Surrogate-model predictions for real and hypothetical materials (not first-principles results)

Crystal  Symmetry  Method  Remark  Result
amorphous Si94Zr6 oxynitride with 87% N  -  ML-r²SCAN+rVV10  a learned potential made the glass  mean coordination of the cations 4.12
GaAs$_{3}$O$_{9}$  C2/c  ML-r²SCAN+SOC  -  valence spin splitting coefficient α 0.0000 eV Å